Estimates for ideal, clean interfaces

SrNbO<sub>3</sub>(100) on Ba<sub>3</sub>As<sub>2</sub>O<sub>8</sub>(01-12) was studied in ML-predicted r2SCAN+rVV10 (remark: this method failed a lab check: work of separation), where its work of separation (WoS) equals 1.23 J/m2. Pb(100) on BeSe(100) was studied in ML-predicted r2SCAN+rVV10 (remark: this method failed a lab check: work of separation), where its work of separation (WoS) equals 0.56 J/m2. Fm-3m Rb2O(110) on Pnma BaBr2(101) was studied in ML-predicted r2SCAN+rVV10, where its work of separation (WoS) equals 0.99 J/m2. RuO<sub>2</sub>(100) on TlInS<sub>2</sub>(10-12) was studied in ML-predicted r2SCAN+rVV10 (remark: this method failed a lab check: work of separation), where its work of separation (WoS) equals 0.72 J/m2. Within ML-predicted r2SCAN+rVV10, cubic La(100) on TaSb<sub>2</sub>(20-1) is found to have a work of separation (WoS) of 2.51 J/m2. Within ML-predicted r2SCAN+rVV10, Zr(0001)/TiB(101) (FeB type) (remark: this method has passed no lab check, and failed one on pairs that react) is found to have an interfacial cleavage energy of 4.79 J/m2. Within ML-predicted r2SCAN+rVV10, Nb<sub>3</sub>B<sub>4</sub>(001) on MgGeN<sub>2</sub>(100) (remark: this method failed a lab check: work of separation) is found to have a work of separation (WoS) of 2.93 J/m2. Pb<sub>2</sub>ZrTiO<sub>6</sub>(100) [perovskite (110)] on NbRuSb(100) was studied in ML-predicted r2SCAN+rVV10, where its work of separation (WoS) equals 1.86 J/m2. Ta<sub>4</sub>AlC<sub>3</sub>(0001) on TaO<sub>2</sub>(110) was studied in ML-predicted r2SCAN+rVV10, where its work of separation (WoS) equals 2.89 J/m2. Within ML-predicted r2SCAN+rVV10, NbIr(101) on CuBS<sub>2</sub>(110) (remark: this method failed a lab check: work of separation) is found to have a work of separation (WoS) of 1.99 J/m2. rhombohedral Ga<sub>2</sub>O<sub>3</sub>(0001) on CuBS<sub>2</sub>(103) was studied in ML-predicted r2SCAN+rVV10, where its work of separation (WoS) equals 0.85 J/m2. Pmmn RuB2(100) on R-3c Ba3W2O9(01-12) was studied in ML-predicted r2SCAN+rVV10 (remark: this method failed a lab check: work of separation), where its work of separation (WoS) equals 0.91 J/m2. Ibam Ti6Ge5(010) on Pm-3m NdCd(110) was studied in ML-predicted r2SCAN+rVV10, where its work of separation (WoS) equals 2.31 J/m2. Os(0001) on Er(10-10) was studied in ML-predicted r2SCAN+rVV10, where its work of separation (WoS) equals 4.27 J/m2. P21/m ZrTe3(001) on R-3m PdCoO2(01-15) was studied in ML-predicted r2SCAN+rVV10, where its work of separation (WoS) equals 1.29 J/m2. Within ML-predicted r2SCAN+rVV10, CoAl(110)/Na<sub>2</sub>O(110) (antifluorite type) (remark: this method failed a lab check: a work of adhesion's change between two substrates) is found to have an interfacial cleavage energy of 1.27 J/m2. LaInO<sub>3</sub>(100) on LaScO<sub>3</sub>(100) was studied in ML-predicted r2SCAN+rVV10, where its work of separation (WoS) equals 2.79 J/m2. Within ML-predicted r2SCAN+rVV10, Au(111) on TaAs(001) is found to have a work of separation (WoS) of 3.63 J/m2. Within ML-predicted r2SCAN+rVV10, P63mc PbI2(0001) on P21212 As2SO6(001) is found to have a work of separation (WoS) of 0.16 J/m2. Within ML-predicted r2SCAN+rVV10, Mo<sub>2</sub>GaC(0001) on PdSb<sub>2</sub>(111) is found to have a work of separation (WoS) of 3.24 J/m2. P63/mmc Sr(10-11) on Fddd TiSi2(010) was studied in ML-predicted r2SCAN+rVV10, where its work of separation (WoS) equals 1.88 J/m2. HfB<sub>12</sub>(111) on PbSb<sub>2</sub>O<sub>6</sub>(11-20) was studied in ML-predicted r2SCAN+rVV10 (remark: this method failed a lab check: work of separation), where its work of separation (WoS) equals 3.44 J/m2. Zr(0001)/LaOBr(001) (matlockite type) was studied in ML-predicted r2SCAN+rVV10 (remark: this method failed a lab check: a work of adhesion's change between two substrates), where its interfacial cleavage energy equals 0.8 J/m2. Within ML-predicted r2SCAN+rVV10, NiSb<sub>2</sub>(010) on RbDyO<sub>2</sub>(10-14) (remark: this method failed a lab check: work of separation) is found to have a work of separation (WoS) of 0.54 J/m2.